Machine-learning estimates, not calculations

Sr₃SnO(110)/Th(100) interface / ML-estimated r2SCAN+rVV10 / ideal work of separation (W_sep): 0.82 J m-2
Pd₃Sn(100)/ZnSnAs₂(110) interface / ML-estimated r2SCAN+rVV10 (remark: this method failed a lab check: work of separation) / ideal work of separation (W_sep): 2.45 J m-2